Learned estimates of DFT results for possibly hypothetical materials (not simulated directly)

With ML-r2SCAN+U, we obtain for NaCrMo2O8 [P2/c] a hole effective mass mp* of 10.3 m₀.
Calculations on CsLiCdTe2 [Pmn21] with ML-r2SCAN+rVV10 yield a hole effective mass mp* of 0.87 m₀.
Calculations on Co18H28N2O2 [P-1] with ML-r2SCAN+rVV10 yield a hole effective mass mp* of 6.3 m₀.
With ML-r²SCAN, we obtain for Mg5N2S2 [C2/m] a hole effective mass mp* of 1.39 m₀.
Calculations on Sr3Y(BO3)3 [R-3] with ML-r²SCAN yield a hole effective mass mp* of 10.2 m₀.
With ML-r2SCAN+rVV10, we obtain for K2O [R-3m] a hole effective mass mp* of 7.7 m₀.
With ML-r²SCAN, we obtain for SrZn(PO4)(OH) [P2_12_12_1] a hole effective mass mp* of 3.05 m₀.
Calculations on Sr2Ti2O5Se2 [C2/m] with ML-r²SCAN yield a hole effective mass mp* of 0.89 m₀.
With ML-r2SCAN+rVV10, we obtain for Ca2Cd2In2Si2TeS13 [P2_1/c] a hole effective mass mp* of 3.5 m₀.
Calculations on Si(CN2)2 [I4122] with ML-r²SCAN yield a hole effective mass mp* of 2.47 m₀.
Calculations on Rb2ThS3 [P2_1/m] with ML-r²SCAN yield a hole effective mass mp* of 2.76 m₀.
With ML-r²SCAN, we obtain for Yb(MnH3ON)2(HMnO2)3 [C2] a hole effective mass mp* of 8.4 m₀.
Calculations on InBiSe3 [Cmc21] with ML-r2SCAN+rVV10 yield a hole effective mass mp* of 0.77 m₀.
With ML-r2SCAN+U, we obtain for MoO(OH) [Pnma] a hole effective mass mp* of 3.22 m₀.
Calculations on sodalite-type Cd4Al6O12Te with ML-r2SCAN+rVV10, averaged at 300 K yield a mean hole effective mass mh* of 14.7 m₀.
With ML-r2SCAN+rVV10, we obtain for Sr3SeSO [P3m1] a hole effective mass mp* of 1.18 m₀.
Calculations on Li3Sm(BO3)2 [P-1] with ML-r²SCAN yield a hole effective mass mp* of 3.6 m₀.
With ML-r2SCAN+rVV10, we obtain for K2SbHCl6 [Cm] a hole effective mass mp* of 1.80 m₀.
Calculations on Li5MoO5 [C2/m] with ML-r2SCAN+U yield a hole effective mass mp* of 5.5 m₀.
Calculations on HfSb4P6N16 [Pca2_1] with ML-r²SCAN yield a hole effective mass mp* of 2.43 m₀.
With ML-r2SCAN+rVV10, we obtain for Li6Sb2Te3O15 [P-6c2] a hole effective mass mp* of 2.96 m₀.
Calculations on CsHgScF6 [P312] with ML-r²SCAN yield a hole effective mass mp* of 14.5 m₀.
With ML-r²SCAN, we obtain for Bi6NpO12 [R-3] a hole effective mass mp* of 8.4 m₀.
With ML-r²SCAN, we obtain for Cs4Na2Sr2O5 [C2/m] a hole effective mass mp* of 7.8 m₀.
Calculations on NaPrSnS3 [P3m1] with ML-r2SCAN+rVV10 yield a hole effective mass mp* of 0.82 m₀.
Calculations on Ac2OAsCl [P3m1] with ML-r²SCAN yield a hole effective mass mp* of 1.82 m₀.
With ML-r2SCAN+rVV10, we obtain for Cs2TcBr5Cl [I4mm] a hole effective mass mp* of 2.40 m₀.
Calculations on C30H32S6O2 [P-1] with ML-r2SCAN+rVV10 yield a hole effective mass mp* of 7.5 m₀.
With ML-r2SCAN+rVV10, we obtain for KSrHgBi [F-43m] a hole effective mass mp* of 0.277 m₀.
Calculations on Rb2PrVO6 [Fm-3m] with ML-r²SCAN yield a hole effective mass mp* of 2.56 m₀.
With ML-r²SCAN, we obtain for LuAu3S3 [Fmmm] a hole effective mass mp* of 0.58 m₀.
With ML-r2SCAN+rVV10, we obtain for Ca3Cd2Br8 [C2/m] a hole effective mass mp* of 3.8 m₀.